Estimates, from a fitted model

Columns: ML-estimated band gap [eV]; ML-estimated formation enthalpy [eV atom⁻¹]
GdTi0.75Ge0.25TaO6 is 3.91 -3.3
InAgS1.94O0.06 is 1.92 -0.53
CoInSb3S7 is 1.10 -0.40
SiInAgS4 is 2.89 -0.69
SnTbKSe4 (P21/c, monoclinic) is 1.81 -1.3
NbAgSi2O7 is 3.51 -2.6
ZnW0.9Mo0.1O4 is 3.49 -2.1
Sn6Ca6H12O24 is 4.65 -2.0